{"compound": "K2LiIrF6", "space_group": "Fm-3m, cubic", "method": "ML-r²SCAN + SOC", "coefficient α of the linear-in-k spin splitting in the conduction band [eV Å]": 0.000}